Approximate values from a learned model (not first-principles results).

Ba₅Nb₂O₉ [I4/mmm] by ML-DFT-HSE06 => formation energy -2.8 eV/atom
Si₂Ge₃S₅O₂₅ [Cm] by ML-r2SCAN+rVV10 => formation energy -1.7 eV/atom